| Formula | Space group | Case | Method | Remark | Result |
|---|---|---|---|---|---|
| Ba3SrOs2O9 | P-3m1, trigonal | oxygen vacancy (V_{O}) diffusion, ion charge: -2, path: the easiest | ML-HSE06 on a learned potential's paths | - | migration barrier 1.2 eV |
| interface between NiP and BeTe (110) | - | - | ML-r2SCAN with HSE06 band edges | this method failed a lab check | electron barrier 1.7 eV |
| VSnGe | R-3m, rhombohedral | (01-15) slab | ML-DFT (PBEsol) | - | surface energy 1.1 J/m² |
| Sc8PdIn3 | P63mc, hexagonal | neutral vacancy on the scandium sublattice, Sc-rich limit | ML-r2SCAN meta-GGA | - | defect formation energy 1.5 eV |
| interface between Ta3B4 and c-BN (001) | - | - | ML-r2SCAN with HSE06 band edges | this method failed a lab check | electron barrier 2.9 eV |
| amorphous Hf59W30Nb11 oxide | - | - | ML-r2SCAN+rVV10 | a learned potential made the glass | Young's modulus 83 GPa |
| Na3Ga3Te2O12 | P2, monoclinic | temperature: 300 | ML-r2SCAN+rVV10 | - | mean lattice thermal conductivity with one isotope of each element at 300 K by the Boltzmann equation in r2SCAN 3 W/(m K) |
| palladium (Pd) | P63/mmc, hexagonal | (0001) slab | ML-r2SCAN+rVV10 | - | surface energy 1.8 J/m² |
| RbK2LaCl6 | P4/n | - | ML-HSE06 hybrid DFT | - | estimated band gap 6.5 eV |
| Ti3NbMo4C8 | C2/m, monoclinic | (31-1) slab | ML-r2SCAN meta-GGA | - | surface energy 1.6 J/m² |
| SrCa2CoB24 | P-3m1, trigonal | - | ML-r2SCAN meta-GGA | - | energy of formation -0.3 eV per atom |
| RbAsO2 | C2/c | (110) surface, from the bulk band edges | ML-r2SCAN meta-GGA | - | ionization potential 4.2 eV |
| HfNbO4 | P21212, orthorhombic | - | ML-r2SCAN meta-GGA | - | plasma frequency 0.8 eV |
| BaHf6N8 | P2/c, monoclinic | (100) slab | ML-r2SCAN+rVV10 | - | work function 2.1 eV |
| Cs3Tl(SeO4)2 | P-3m1, trigonal | - | ML-HSE06 hybrid DFT | - | estimated band gap 5.0 eV |
| Mo5O4 | Pnma, orthorhombic | (001) slab | ML-r2SCAN meta-GGA | - | work function 4.9 eV |